Task: estimate the ML-r2SCAN+rVV10 with HSE06 band edges result for the palladium(001)/aluminum nitride (10−10) (wurtzite type) interface.
Answer: electron barrier 3.6 eV

Q: What does ML-r2SCAN+rVV10 with HSE06 band edges give for the indium(101)/aluminum fluoride (01−12) (rhombohedral trifluoride type) interface?
A: The electron barrier is 1.4 eV.

Task: estimate the ML-r2SCAN+rVV10 with HSE06 band edges result for Y(0001) on Bi2O3(010) (bismite structure).
Answer: electron barrier 1.0 eV

Q: What does ML-r2SCAN+rVV10 with HSE06 band edges give for the sodium(110)/lithium oxide (111) (antifluorite type) interface?
A: The electron barrier is 3.8 eV.

Task: estimate the ML-r2SCAN+rVV10 with HSE06 band edges result for Ni(001) on NaTaO3(120) (orthorhombic perovskite structure).
Answer: electron barrier 0.4 eV

Task: estimate the ML-r2SCAN+rVV10 with HSE06 band edges result for the niobium(110)/yttrium fluoride (001) (β-YF3 type) interface.
Answer: electron barrier 3.4 eV

Task: estimate the ML-r2SCAN+rVV10 with HSE06 band edges result for Ru(0001) on ThO2(110) (fluorite structure).
Answer: electron barrier 3.1 eV

Task: estimate the ML-r2SCAN+rVV10 with HSE06 band edges result for the platinum(111)/titanium dioxide (100) (rutile structure) interface.
Answer: electron barrier 0.6 eV

Q: What does ML-r2SCAN+rVV10 with HSE06 band edges give for the lead(001)/strontium orthotitanate (001) (K2NiF4 type) interface?
A: The electron barrier is 1.0 eV.

Q: What does ML-r2SCAN+rVV10 with HSE06 band edges give for Cu(111) on TiO2(001) (brookite structure)?
A: The electron barrier is 0.5 eV.

Task: estimate the ML-r2SCAN+rVV10 with HSE06 band edges result for Zn(0001) on SiC(10−10) (4H structure).
Answer: electron barrier 1.6 eV

Q: What does ML-r2SCAN+rVV10 with HSE06 band edges give for the cerium(111)/magnesium silicon nitride (100) (β-NaFeO2 type) interface?
A: The electron barrier is 2.6 eV.

Task: estimate the ML-r2SCAN+rVV10 with HSE06 band edges result for the scandium(0001)/Sn-terminated strontium stannate (010) (orthorhombic perovskite type) interface.
Answer: electron barrier 0.0 eV

Task: estimate the ML-r2SCAN+rVV10 with HSE06 band edges result for the thallium(0001)/calcium fluoride (111) (fluorite type) interface.
Answer: electron barrier 3.2 eV

Task: estimate the ML-r2SCAN+rVV10 with HSE06 band edges result for the Pt₃Sn(111)/zirconia(001) (baddeleyite structure) interface.
Answer: electron barrier 1.7 eV

Q: What does ML-r2SCAN+rVV10 with HSE06 band edges give for the rhenium(0001)/silica(001) (α-cristobalite structure) interface?
A: The electron barrier is 3.4 eV.

Q: What does ML-r2SCAN+rVV10 with HSE06 band edges give for the osmium(0001)/thorium dioxide (110) (fluorite type) interface?
A: The electron barrier is 3.3 eV.

Task: estimate the ML-r2SCAN+rVV10 with HSE06 band edges result for the molybdenum(110)/potassium bromide (001) (rock salt type) interface.
Answer: electron barrier 1.6 eV

Q: What does ML-r2SCAN+rVV10 with HSE06 band edges give for the Cu₃Au(111)/zirconia(001) (tetragonal zirconia structure) interface?
A: The electron barrier is 1.2 eV.

Q: What does ML-r2SCAN+rVV10 with HSE06 band edges give for the indium(101)/aluminum fluoride (11−20) (rhombohedral trifluoride type) interface?
A: The electron barrier is 1.1 eV.

Task: estimate the ML-r2SCAN+rVV10 with HSE06 band edges result for the rhodium(111)/lead(II) oxide (001) (litharge type) interface.
Answer: electron barrier 0.8 eV

Task: estimate the ML-r2SCAN+rVV10 with HSE06 band edges result for the strontium(111)/TiO2-terminated barium titanate (001) (cubic perovskite type) interface.
Answer: electron barrier -0.2 eV

Task: estimate the ML-r2SCAN+rVV10 with HSE06 band edges result for the thallium(0001)/ceria(110) (fluorite type) interface.
Answer: electron barrier 1.0 eV